Predictions of a model fitted to DFT (not simulated directly):

Cs$_{3}$In$_{3}$Ga$_{14}$As$_{14}$ (space group Pm, #6) | ML-r2SCAN | hole mass: 0.57 mₑ
B$_{2}$SeS$_{2}$ (space group I$\bar{4}$2d, #122) | ML-r2SCAN+rVV10 | hole mass: 0.68 mₑ
Rb3Cd2ZnF9 (space group P-3m1) | ML-r2SCAN | hole mass: 1.42 mₑ
NaCd$_{2}$AlF$_{8}$ (space group Cmmm, #65) | ML-r2SCAN | hole mass: 4.4 mₑ
Ga$_{2}$GeO$_{5}$ (space group P2/m, #10) | ML-r2SCAN | hole mass: 4.4 mₑ
CaHfGeO$_{5}$ (space group C2/c, #15) | ML-r2SCAN | hole mass: 2.34 mₑ
Ba$_{4}$InTaO$_{8}$ (space group Cmmm, #65) | ML-r2SCAN | hole mass: 2.48 mₑ
Cs$_{2}$NpBr$_{5}$Cl (space group I4mm, #107) | ML-r2SCAN+rVV10 | hole mass: 7.9 mₑ
LuInV$_{2}$O$_{8}$ (space group C2, #5) | ML-r2SCAN | hole mass: 3.4 mₑ
CaPO$_{3}$ (space group P2$_{1}$/c, #14) | ML-r2SCAN+U | hole mass: 5.3 mₑ
Ga8GePtO14 (space group Cmcm) | ML-r2SCAN+U | hole mass: 4.8 mₑ
W$_{14}$H$_{32}$Gd$_{2}$Se$_{28}$ (space group P$\bar{1}$, #2) | ML-r2SCAN+rVV10 | hole mass: 4.2 mₑ
Bi2NbO4Cl3 (space group P21/m) | ML-r2SCAN+rVV10 | hole mass: 1.98 mₑ
YBi7Mo4O24 (space group P1) | ML-r2SCAN | hole mass: 6.0 mₑ
Rb$_{2}$PbO$_{2}$ (space group P$\bar{1}$, #2) | ML-r2SCAN+rVV10 | hole mass: 3.3 mₑ
Si$_{2}$Sb$_{2}$As$_{2}$PbO$_{13}$ (space group Pnma, #62) | ML-r2SCAN | hole mass: 3.17 mₑ
Ca$_{3}$RhO$_{6}$ (space group P$\bar{4}$m2, #115) | ML-r2SCAN | hole mass: 4.9 mₑ
AgSbF$_{6}$ (space group R$\bar{3}$, #148) | ML-r2SCAN | hole mass: 9.6 mₑ
NaY2PaS6 (space group R3), carriers: both | ML-HSE06 with spin-orbit coupling where it matters, averaged at 300 K | average hole effective mass (HSE06): 2.90 mₑ
FrIn$_{5}$Rh$_{3}$Au$_{3}$S$_{14}$ (space group C2, #5) | ML-r2SCAN | hole mass: 1.72 mₑ
Ba$_{2}$W$_{11}$O$_{24}$ (space group P1, #1) | ML-r2SCAN | hole mass: 7.5 mₑ
C$_{10}$H$_{6}$N$_{2}$O$_{4}$S$_{2}$ (space group P2$_{1}$/c, #14) | ML-r2SCAN+rVV10 | hole mass: 5.1 mₑ
ZnSe2O4·4H2O (space group P3121) | ML-r2SCAN+rVV10 | hole mass: 5.9 mₑ
Mg5In6O8(PO4)4 (space group C2/m) | ML-r2SCAN+rVV10 | hole mass: 7.8 mₑ